{"formula": "C18H32MgN6O6S2", "sg": "P-1, #2", "xc": "ML-r2SCAN+rVV10", "atomic volume [Å³ per atom]": 8.9}